ML estimates.

* trimagnesium dinitride [R-3c, No. 167]: ML-r2SCAN shear modulus μ 82 GPa
* cubic Cs2TeBr6(111) on top of β-TeO3(01-12): ML-r²SCAN+rVV10 (remark: this method failed a lab check) ideal work of separation 0.6 J m⁻²
* amorphous Sn73Zn16Ge11 oxide: ML-r²SCAN+rVV10 (remark: a learned potential made the glass) mass density 6.3 g/cm³
* Ba2Pd4Ge3Bi [P-4m2, No. 115]: ML-r2SCAN ω_p 4.1 eV
* Al4Cd2B9Sb2Pd [I-4m2, No. 119]: ML-r2SCAN ω_p 3.5 eV
* amorphous Ge28S72: an ML model of a learned potential mass density 2.3 g/cm³
* InCrF6(01-12) slab [R-3, No. 148], from the bulk band edges: ML-HSE06 IP 10.4 eV
* PbHfO3/NaNbO3 heterostructure, (001) orientation, at the in-plane lattice constant of SrTiO3: an ML model of a dielectric-dependent hybrid with spin–orbit coupling (remark: this method failed a lab check) valence band offset (PbHfO3 relative to NaNbO3) 1.0 eV
* GeO2(110) (rutile type)–Sn(100) interface: ML-r²SCAN+rVV10 (remark: this method failed a lab check) ideal work of separation 1.0 J m⁻²
* MgTa2NiB2 [Cmcm]: ML-r2SCAN ω_p 3.3 eV
* H impurity in Rh at T = 600 K: ML-r2SCAN ΔG_seg at grain boundaries -0.4 eV
* melt-quenched amorphous tin-tellurium-selenium (25 at.% Sn, 46 at.% Te and 29 at.% Se): ML-r²SCAN+rVV10 (remark: a learned potential made the glass) mass density 5.5 g/cm³
* LuZnF5(31-1) slab [C2/c, No. 15], from the bulk band edges: ML-HSE06 IP 9.9 eV
* melt-quenched amorphous Zn23.1Sn9.5Hf7In1.7O58.7: ML-r²SCAN+rVV10 (remark: a learned potential made the glass) energy of formation from the elements -2.1 eV per atom
* Li3CuSe2 [I41/amd]: ML-r2SCAN CBM effective mass 0.4 m0
* Rb2In3NiPO9 [P1, No. 1]: ML-r2SCAN CBM effective mass 0.5 m0
* NiZr electrode on amorphous Al2O3: ML-r2SCAN (remark: a learned potential made the glass; this method failed a lab check) WF_eff 3.7 eV
* Zn2Mg3SeS4 [I-4m2, No. 119]: ML-r2SCAN shear modulus μ 24 GPa
* TiSi-terminated Mn5Si3-type Ti5Si3(10−11)–Sc(0001) interface: ML-r²SCAN+rVV10 (remark: this method failed a lab check) ideal work of separation 3.2 J m⁻²
* Zr3CuNiSn3Pt12(101) slab [Amm2, No. 38]: ML-r2SCAN E_ad of O using r²SCAN -0.3 eV
* V2SiTe4 [P-1, No. 2], neutral Te-site vacancy (v_Te), Te-rich chemical potentials: ML-r2SCAN E_f 2.4 eV
* Cd2TiWO6 [P21/c]: ML-r²SCAN+U m_h* 2.1 m0
* sinoite (disilicon dinitride oxide), H interstitial (H_i): an ML model of the study of a defect (r²SCAN, against HSE06's band edges) (remark: further charges may be stable) defect formation energy (DFE) with E_F at the center of the band gap, under defect-favoring growth conditions 2.1 eV
* melt-quenched amorphous Al15.8Si14.3La8.5O54N7.4: ML-r2SCAN (remark: a learned potential made the glass) form. energy -3.0 eV per atom